All values below are estimates from a machine-learned model of what the named method would give, not calculations or measurements. Some random noise has been added.

The segregation energy (negative when the best interface site is more stable than a site inside the semiconductor) that estimated r²SCAN assigns to the P-on-Si substitution at the boundary between Si (001) and a film of Na (remark: an idealized interface) is -1.2 eV.
Checked the estimated r²SCAN energy of segregation (dopant at the optimal interface site minus dopant in the semiconductor) for the S_Ge substitutional defect located at the Ge (001)/Lu3Si5 boundary (remark: an idealized interface) and got -3.5 eV.
The short answer is that the estimated r²SCAN+rVV10 work of separation (relaxed separated slabs minus the joined interface, per unit area, with the impurity on its preferred side) for TiAl (101) deposited over N at 0.86 monolayer coverage on CaZrO3 (001) (orthorhombic perovskite structure) (remark: this method failed a lab check: a work of adhesion's change between two substrates) is 1.8 J m-2.
Q: What is the estimated HSE06 binding energy (positive if they attract) (between neutral defects) for the N-Co pair (N_F–Co_Ca) in fluorite calcium difluoride? A: 6.5 eV.
When diamond-cubic Ge (Fd3̄m, #227) containing an extra Fe atom between lattice sites attached to a complex of one vacancy and four Ga on adjoining lattice sites (remark: all defects neutral) is treated with estimated HSE06, the interstitial trapping energy is 2.3 eV.
In estimated r²SCAN+rVV10, the separation energy per unit area (after relaxation, impurity kept on the side that minimizes the energy) associated with a layer of Re (0001) on a substrate of MgO (110) (rock salt structure) with a sheet density of 1.0e15 C atoms per cm² sandwiched between them (remark: this method failed a lab check: a work of adhesion's change between two substrates) is 2.3 J m-2.
Going by estimated HSE06, the pairing energy (positive = bound) for neutral defects for Zr on Ge's site next to interstitial Nb in diamond-cubic Ge (Fd-3m) should be 1.5 eV.
Going by estimated HSE06, the association energy for neutral pair from neutral constituents (positive means attraction) for Mg on Ge's site next to interstitial Na in zinc-blende SiGe (F-43m, an ordered alloy) should be about 1.5 eV.
The short answer is that the estimated r²SCAN bulk-to-interface transfer energy (dopant energy at the best interface site minus that in the semiconductor) for As on a host lattice site at the interface of AgZn (relaxed from COD 9008800) on Si (111) (remark: an idealized interface) is -1.14 eV.
